crystal	symmetry	method	remark	minimum lattice contribution to the thermal conductivity [W m⁻¹ K⁻¹]
tetragonal Rh₃SnGe	P4/mbm, no. 127	ML-DFT-r2SCAN	probably metallic, and in good metals electrons carry most of the heat	0.89
Sr3Cu2Zn2As4	P-3m1	ML-DFT-r2SCAN	-	0.711
orthorhombic NbW₁₄Mo	Cmmm, no. 65	ML-DFT-r2SCAN	probably metallic, and in good metals electrons carry most of the heat	0.98
cubic Sc₃FeC	Pm3̄m, no. 221	ML-DFT-r2SCAN	probably metallic, and in good metals electrons carry most of the heat	1.18